Approximate values: calculated results with some random noise added.

We report the approximate r²SCAN+rVV10 with HSE06 band edges valence offset (film less substrate) for tetragonal InGaAs$_{2}$(001) [zincblende (100)] grown on orthorhombic barium germanate (001) as about 3.9 eV.
Entry for monolayer ZrSe2 on W(111): approximate r²SCAN+rVV10 unrelaxed work of separation = 2.3 J/m².
Note on Sc_Al or Sc_Ga at the Al$_{0.25}$Ga$_{0.75}$As/GaAs(001) interface (1.56·10¹⁴ at./cm²): energy relative to the main interface site (in place of Ga, in the seventh atomic layer of GaAs) with approximate DFT (r2SCAN) is about 0.1 eV.
The approximate DFT (r2SCAN) data give the segregation energy at the deepest site for the Ta host with Os solute at T = 700 K as about -0.1 eV.
Modelling a substitutional P impurity (Ge or Si site) at the Si$_{0.5}$Ge$_{0.5}$-on-Si(001) interface (0.84·10¹⁴ at./cm²) (remark: the alloy is an ordered stand-in) with approximate DFT (r2SCAN), one finds that the segregation energy (from the interior of Si0.5Ge0.5) is about -0.1 eV.
The table lists the approximate hybrid DFT (HSE06) migration barrier (in all three dimensions) for migration of the F$_\text{O}$–Vac$_\text{O}$ pair in rock-salt MgO (q=+1) (remark: At the highest saddle the closed shell isn't the lowest electronic state) as 4.1 eV.
In the approximate r²SCAN with hybrid band edges description of a-Y$_{0.6}$Al$_{0.4}$O$_{1.09}$N$_{0.27}$ in contact with gallium nitride (remark: a learned potential made the glass; this method failed a lab check: barrier for electrons), the electron barrier is 1.1 eV.
Within approximate DFT (r2SCAN), the partition energy (inside Al0.5Ga0.5As less inside GaAs) for Si_Al or Si_Ga at the Al$_{0.5}$Ga$_{0.5}$As/GaAs(001) interface (1.56·10¹⁴ at./cm²) comes to about 0.07 eV.
In this work, the hole barrier for orthorhombic nickel germanide (101)/cubic magnesium silicide (111) (remark: this method failed a lab check: a barrier's change between two metals on one substrate) at the approximate r²SCAN+rVV10 with HSE06 band edges level is 0.9 eV.
With exchange and correlation described by approximate hybrid DFT (HSE06), the metastable transition level below conduction band (-2/-3) for the F$_\text{O}$–Vac$_\text{Ti}$ complex in tetragonal SrTiO$_{3}$ (remark: sensitive to the host's soft mode; the perfect host can distort, which the reference lacks; F_O–v_Ti can rearrange into a lower defect) is about 3.17 eV.
What does approximate r²SCAN (Ansatz, on VASP's structure) give for the shift of the electron barrier of sample 3 of the Si$_{0.5}$Ge$_{0.5}$/amorphous Ti$_{0.50}$(Si,Ge)0.50 junction with P in place of Si at site 1 of plane 2 (coordination shell: 4 Si)? -0.07 eV.
The approximate r²SCAN (VASP, relaxed) result for the shift of the electron barrier of In substituting for Si in plane 3 (site 4, 4 Si neighbors) at the a-Ti$_{0.33}$Si$_{0.67}$/Si interface, sample 2 is 0.3 eV.
The approximate DFT (r2SCAN) value of the conduction band offset (In0.5Al0.5As less In0.5Ga0.5As) for the In$_{0.5}$Al$_{0.5}$As/In$_{0.5}$Ga$_{0.5}$As(001) heterojunction is 0.74 eV.
Note that the approximate hybrid DFT (HSE06) segregation energy (from the interior of Si) for O as an interstitial at the interface of Ge on Si(001) (1.69×10¹⁴ per cm²) (remark: a nearly equal site gives another shift) is -0.1 eV.
The approximate DFT (r2SCAN) functional places the binding energy (positive if they attract) (Ta_Sn(+1) + v_Sn(-4) → Ta_Sn–v_Sn(-3)) for the Ta$_\text{Sn}$–Vac$_\text{Sn}$ complex in cassiterite (SnO$_{2}$) (remark: Ta_Sn–v_Sn can rearrange into a lower defect; v_Sn(-4) may not be converged; v_Sn can rearrange into a lower defect) at about 2.82 eV.
Checked the approximate hybrid DFT (HSE06) transition level below conduction band (+2/+1) for the As$_\text{C}$–O$_\text{C}$ complex in cubic diamond (C) and got 5.01 eV.
The approximate hybrid DFT (HSE06) prediction for the migration barrier (along [0 0 1]) of S hopping between interstitial positions in α-quartz SiO$_{2}$ (q=0) is 1.4 eV.
Checked the approximate DFT (r2SCAN) segregation energy (from the interior of Si) for the Ge/Si(110) heterostructure with an interfacial Ge or Si atom replaced by N (1.59·10¹⁴ at./cm²) (remark: another sort of site lies lower) and got -0.1 eV.
